{"compound": "SrCaSc2O5", "space_group": "C2/m", "method": "ML-r2SCAN with spin–orbit coupling", "spin-splitting strength α in the conduction band [eV Å]": 0.000}
{"compound": "Ca3CrO6", "space_group": "P21/c", "method": "ML-r2SCAN with spin–orbit coupling", "spin-splitting strength α in the conduction band [eV Å]": 0.000}
{"compound": "MgCdSe2", "space_group": "P3m1", "method": "ML-r2SCAN with spin–orbit coupling", "spin-splitting strength α in the conduction band [eV Å]": 0.093}
{"compound": "CsNa2CaCl5", "space_group": "P4/mmm", "method": "ML-r2SCAN with spin–orbit coupling", "spin-splitting strength α in the conduction band [eV Å]": 0.000}